Machine-learning estimates, not calculations

formula  functional  remark  interfacial work of separation [J/m^2]
MoSi2-type OsAl2(110) covered by tetragonal Ca4As2O(101)  estimated r²SCAN+rVV10  -  1.6
hexagonal Tc(10-10) covered by C49 ZrSi2(021)  estimated r²SCAN+rVV10  -  4
tetragonal FePt(001) covered by hexagonal AuSn(10-11)  estimated r²SCAN+rVV10  -  3.3
orthorhombic FeB(210) covered by tetragonal Ba2Nb5O9(001)  estimated r²SCAN+rVV10  -  1.7
Im-3m Mo(100) on P21/m ZrTe3(001)  estimated r²SCAN+rVV10  -  2.4
orthorhombic Sr2PdO3(001) covered by hexagonal Nb3S4(11-20)  estimated r²SCAN+rVV10  this method failed a lab check: work of separation  0.5
Fm-3m Au(110) on C2/m BiS2(10-1)  estimated r²SCAN+rVV10  this method failed a lab check: work of separation  1.2
cubic Mo3Ge(100) covered by hexagonal Ru(0001)  estimated r²SCAN+rVV10  -  4.6